Estimates for ideal, clean interfaces

| Compound | Theory | Remark | W_sep [J/m²] |
|---|---|---|---|
| SrCN2 (01-12) [R-3m]/CaZrO3 (100) [Pnma] | estimated r²SCAN+rVV10 | - | 1.3 |
| Cs (100) [Im-3m]/Fe3Al2Si3 (001) [P-1] | estimated r²SCAN+rVV10 | this method failed a lab check: work of separation | 1.3 |
| MoO2 (100) [P4_2/mnm]/TaSb2 (001) [C2/m] | estimated r²SCAN+rVV10 | - | 2.5 |
| TaN (10-10) [P-62m]/PdSi (101) [Pnma] | estimated r²SCAN+rVV10 | - | 3.1 |
| B-type pentoxide-type Ta2O5 (110)/RuAl (110) interface | estimated r²SCAN+rVV10 | this method failed a lab check: a work of adhesion's change between two substrates | 1.3 |
| P-62m Pd2Si(11-21) on Pm-3m TiRu(110) | estimated r²SCAN+rVV10 | - | 3.9 |
| MgCu2 (111) [Fd-3m]/TiSi2 (010) [Fddd] | estimated r²SCAN+rVV10 | - | 3.3 |
| P4/nmm BaHCl(001) on P212121 BaSiO3(001) | estimated r²SCAN+rVV10 | - | 0.6 |
| Fm-3m TaC(100) on P6322 SrTa4O11(10-12) | estimated r²SCAN+rVV10 | this method failed a lab check: work of separation | 1.3 |
| P42/mnm MgF2(110) on Pna21 ZnCl2(010) | estimated r²SCAN+rVV10 | - | 0.6 |
| Bi2GeO5 (100) [Cmc2_1]/RbBr (100) [Fm-3m] | estimated r²SCAN+rVV10 | - | 0.4 |
| Ti3Ge (110) [I-4]/Ni2Si (001) [Pnma] | estimated r²SCAN+rVV10 | - | 3.9 |